1. O2In3Sn (Fmm2), (110) surface: ML-DFT-PBEsol electron work function 4.00 eV
2. SrSnS3 (I4/mcm): ML-DFT (r2SCAN) average electron effective mass 0.31 mₑ
3. monoclinic TmCrTeO₆ (Cm, No. 8): ML-r2SCAN+U average electron effective mass 0.73 mₑ
4. tetragonal ThMg₂Si₂ (P4/mmm, No. 123): ML-DFT (r2SCAN) intraband plasma frequency 3.64 eV
5. LaYSb2Se6 (Pmn21): ML-HSEsol clamped-ion dielectric permittivity ε(∞) 11.8
6. rhombohedral NaFe₃Al₆Si₆S₂₁(BS₃)₃F (R3m, No. 160): ML-hybrid DFT (HSE06) estimated band-gap energy 1.44 eV
7. a-Tm₀.₈Ca₀.₂O₁.₄/1L-WSe₂: ML-r2SCAN with hybrid band edges (remark: a learned potential made the glass; this method failed a lab check; 4f levels left out) conduction band discontinuity ΔEc (positive if higher in Tm₀.₈Ca₀.₂O₁.₄) 2.64 eV
8. VS₂/1L-BiOI junction: ML-r2SCAN+rVV10 with HSE06 band edges (remark: this method failed a lab check) ΦBn 0.79 eV
9. amorphous Zn54La36Hf10 oxide: ML-r2SCAN+rVV10 (remark: a learned potential made the glass) elastic modulus 86 GPa
10. triclinic NdLu₃ScFe₃O₁₂ (P-1, No. 2): ML-r2SCANh ε(0) 26.3
11. a-ZrO₂/Y interface: ML-DFT (r2SCAN) (remark: a learned potential made the glass) unrelaxed W_sep 4.84 J/m2
12. amorphous 64.8TiO₂·25.3HfO₂·9.9Ta₂O₅: ML-r2SCAN+rVV10 (remark: a learned potential made the glass) energy of formation -3.34 eV per atom
13. FeRu (P-6m2), (10-11) surface: ML-DFT (r2SCAN) surface energy γ 2.68 J/m2
14. rhombohedral Y₃Ni₇Cu₂ (R-3m, No. 166): ML-DFT (r2SCAN) intraband plasma frequency 2.74 eV
15. Nb (110) deposited on MoN-terminated MoN (11−20) (δ-MoN type): ML-r2SCAN+rVV10 (remark: this method failed a lab check) W_sep 4.54 J/m2
16. a-As₆₄Se₃₆: ML-r2SCAN+rVV10 (remark: a learned potential made the glass) mass density (ρ) 4.53 g cm⁻³
17. monoclinic CrIrCl₆ (C2, No. 5): ML-r2SCAN+U+rVV10 hole eff. mass 3.22 mₑ
18. triclinic ordered Hf₀.₂₅Ti₀.₇₅O₂ (P-1, No. 2), substitutional Cr impurity at the Hf site: ML-r2SCAN with HSE06 band edges (remark: further charges may be stable) (+/0) CTL above the VBM 1.24 eV
19. Ba2H3Br (P-3m1): ML-DFT (r2SCAN) ε(0) 10.7
20. AlP/Si0.96875Ge0.03125 on Si(110): ML-HSE06+SOC (remark: this method failed a lab check) valence band discontinuity ΔEv (positive if higher in AlP) -0.80 eV
21. Ho2GeO5 (Cmc21): ML-r2SCAN+rVV10 formation energy -3.24 eV per atom
22. monoclinic Cu₁₂Mg₆GeSi₅Te₁₂S₁₂ (C2, No. 5): ML-r2SCANh estimated band-gap energy 1.65 eV
23. Cs2RbAu3(CN)6 (P63/mmc): ML-hybrid DFT (HSE06) clamped-ion dielectric permittivity ε(∞) 2.84
24. Be in an hcp Co matrix (T = 550 K): ML-DFT (r2SCAN) segregation free energy at grain boundaries (ΔF_seg) -0.28 eV